ML estimates (not calculations)

Mo2Al2Sr11O20 (Pnma) by ML-r2SCAN meta-GGA → mean electron effective mass 4.9 m_e
AlZr2NbO8 (C2/m) by ML-r2SCAN+U → mean electron effective mass 1.54 m_e
GaKSe8S7 (Pmn2_1) by ML-r2SCAN+rVV10 → mean electron effective mass 1.71 m_e
GaPO2S2 (P1) by ML-r2SCAN meta-GGA → mean electron effective mass 0.74 m_e
MnCs2Cl4H2 (P-1) by ML-r2SCAN+U+rVV10 → mean electron effective mass 3.5 m_e
Zr2La2O5Se2 (I4/mmm) by ML-r2SCAN meta-GGA → mean electron effective mass 0.74 m_e
PdTb2O4 (Cmce) by ML-r2SCAN meta-GGA → mean electron effective mass 0.75 m_e
Co2H7C28Br21N20 (P3m1) by ML-r2SCAN+rVV10 → mean electron effective mass 16.2 m_e
SnCs2I4Cl2 (P-62m) by ML-r2SCAN meta-GGA → mean electron effective mass 0.40 m_e
CoLiSiO4 (Imma) by ML-r2SCAN+U → mean electron effective mass 1.25 m_e
C12H44Cl12In2Ir6O4 (P-1) by ML-r2SCAN+rVV10 → mean electron effective mass 3.3 m_e
GaInAgF6 (P312) by ML-r2SCAN+U → mean electron effective mass 0.71 m_e
Ca4Sb2O9 (P21/c) by ML-r2SCAN meta-GGA → mean electron effective mass 0.49 m_e
Sr2ZrO9As2 (Cc) by ML-r2SCAN+U → mean electron effective mass 0.64 m_e
Sn3H3KO3 (P2_1/c) by ML-r2SCAN+rVV10 → mean electron effective mass 0.75 m_e
Rb2Tm2B2TeO10 (P21/c) by ML-r2SCAN meta-GGA → mean electron effective mass 0.71 m_e